Crystal	Symmetry	Functional	Remark	Result
Sb(0001) on Mo2C(111) (ζ-Fe2N structure)	-	ML-r2SCAN+rVV10	this method failed a lab check	interface separation energy 1.99 J/m2
Ag1 Sc6 Zr2	Pbam, #55	ML-DFT-r2SCAN	-	shear elastic modulus 34.1 GPa
R-3c Zr3O(10-11) on Fm-3m HfO2(111)	-	ML-r2SCAN+rVV10 with HSE06 band edges	this method failed a lab check	n-type Schottky barrier height 1.18 eV
ordered Ba<sub>2</sub>HfCd<sub>0.5</sub>Hg<sub>0.5</sub>Se<sub>5</sub>	Cmc2<sub>1</sub>, #36	ML-r2SCAN+rVV10	-	m<sub>e</sub>* 0.47 m₀